formula; symmetry; case; theory; remark; result
amorphous Se19Si22Sb7S31Te21; -; -; an ML model of a learned potential; -; volumetric mass density 3.3 g/cc
LiMg2SiBiTe3; I2_12_12_1; -; ML-G0W0 with spin-orbit coupling; -; predicted bandgap energy 1.9 eV
film of PdSi on ZnS(110); -; -; ML-r2SCAN meta-GGA; -; areal energy density of the interface 1.1 J m⁻²
ZnHg2Te3; Cmc2_1; (100) surface plane, from the bulk band edges; ML-HSE06 hybrid DFT; -; ionization energy 5.3 eV
ScSi3N5; Pbca; -; ML-DD-r²SCANH with spin-orbit coupling; -; predicted bandgap energy 5.2 eV
Co4Ir3Rh2; I4/mmm; -; ML-r²SCAN, quasi-harmonic to first order; -; α_V/3 at 300 K (r2SCAN) 9 10⁻⁶/K
Os(0001)/B-type pentoxide-type Ta2O5(111); -; -; ML-r²SCAN+rVV10 with HSE06 band edges; -; n-type Schottky barrier height 1.4 eV
single-layer PbI2/Pb(100); -; -; ML-r²SCAN+rVV10 with HSE06 band edges; this method failed a lab check; n-type Schottky barrier height -0.2 eV
CaSc2S4; Fd-3m; -; ML-r2SCAN meta-GGA; -; predicted bandgap energy 2.3 eV
Hf3GeO8; P1; interstitial H; an ML model of the study of a defect (r²SCAN, against HSE06's band edges); further charges may be stable; defect formation enthalpy at mid-gap E_F under the growth conditions most favourable to the defect 0.9 eV
AlGaAs (12.5% Al)/AlGaAs (75% Al) heterojunction on a (001) In0.125Ga0.875As substrate; -; -; ML-HSE06 + spin-orbit coupling; this method failed a lab check; valence band step from Al0.75Ga0.25As to Al0.125Ga0.875As 0.4 eV
Pb3SnTe4; P4/mmm; temp. 300 K; ML-r2SCAN meta-GGA; -; κ_L (isotopically pure) 1.1 W/(m·K)